In0.625Al0.375As0.6875Sb0.3125/GaSb, coherently strained to (001)-oriented GaAs0.5Sb0.5 | ML-HSE06+SOC (remark: this method failed a lab check) | valence band step from GaSb to In0.625Al0.375As0.6875Sb0.3125: -0.57 eV
tetragonal MnAl (101)/palmierite-type Ba3P2O8 (0001), lattice match 2 | ML-r2SCAN+rVV10 with HSE06 band edges (remark: this method failed a lab check) | n-type Schottky barrier height: 4.92 eV
tetragonal CaTh(PO4)2 (calcium thorium phosphate) in I-4m2, No. 119, (001) facet, from the bulk band edges | ML-HSE06 | ionization energy: 8.67 eV
trigonal Ge8S12Sn in P312, No. 149, temperature: 300 | ML-r²SCAN | isotope-pure κph at T = 300 K, averaged over directions (BTE, r2SCAN): 1.31 W/m·K
monoclinic Cd6In2Se3Te12Zn3 in C2/c, No. 15 | ML-r²SCAN | bulk modulus B: 34.3 GPa
tetragonal Fe2HfSi2 in I4/mmm, No. 139, neutral V(Si), Si-rich | ML-r²SCAN | energy of formation: 2.92 eV
Ni (111) in contact with Mo-terminated cubic perovskite-structured SrMoO3 (001) | ML-r2SCAN+rVV10 (remark: this method failed a lab check) | interfacial cleavage energy: 2.37 J/m²
orthorhombic LaO7TaTm2 in Cmcm, No. 63 | ML-r²SCAN | electron band mass: 1.98 m0
hexagonal LuNbSi in P-6m2, No. 187 | ML-PBEsol | formation energy from the elements: -0.53 eV per atom
Ag2HgSnTe4 in I-4, neutral Hg vacancy, Hg-rich | ML-r2SCAN+rVV10 | energy of formation: 1.09 eV
HfZn2/c-BN (110) | ML-r2SCAN with HSE06 band edges (remark: this method failed a lab check) | n-type Schottky barrier height: 2.94 eV
Ba2Co(BO3)2 in C2/m | ML-HSE06 | predicted band gap: 4.68 eV
amorphous Co70B8P10Ti12 | ML-r²SCAN (remark: a learned potential made the glass; the modulus is about 15% above a fully relaxed glass's) | elastic modulus (E): 165 GPa
non-crystalline As45Sb20S35 (at.%) | ML-r2SCAN+D3 (remark: a learned potential made the glass) | predicted band gap excluding tail states: 1.47 eV
orthorhombic Al2TiO5 (aluminum titanate) in Cmcm, No. 63 | ML-HSE06 with spin-orbit coupling where it matters, over all directions | electron band mass: 2.31 m0
orthorhombic BrHOZn in Pnma, No. 62 | ML-r²SCAN | hole effective mass: 1.73 m0